Learned estimates of DFT results for possibly hypothetical materials:

cubic NiSiP (P213) | ML-r2SCAN | room-temperature resistivity: 31.8 μΩ cm
Th3Ge3Ir2Rh (R-3m) | ML-PBEsol + SOC | room-temperature resistivity: 57 μΩ cm
cubic Ba3TcO (Pm-3m) | ML-r2SCAN | room-temperature resistivity: 56 μΩ cm
hexagonal ZrGaCd (P63/mmc) | ML-r2SCAN | room-temperature resistivity: 27.4 μΩ cm
rhombohedral HfTiN2 (R-3m) | ML-PBEsol | room-temperature resistivity: 16.8 μΩ cm
tetragonal CeIrSiN (P4/nmm) | ML-r2SCAN | room-temperature resistivity: 41.9 μΩ cm
tetragonal Ca4Sb2N (I4/mmm) | ML-r2SCAN | room-temperature resistivity: 63 μΩ cm
tetragonal LaOsGe3 (I4mm) | ML-PBEsol + SOC | room-temperature resistivity: 32.7 μΩ cm
tetragonal ScFePt2 (P4/mmm) | ML-r2SCAN | room-temperature resistivity: 13.0 μΩ cm
hexagonal GaAl3B5 (P-6m2) | ML-r2SCAN | room-temperature resistivity: 6.3 μΩ cm
Co2Ni2Be (I4/mmm) | ML-r2SCAN | room-temperature resistivity: 4.7 μΩ cm
tetragonal Au2Be (I4/mmm) | ML-r2SCAN | room-temperature resistivity: 6.7 μΩ cm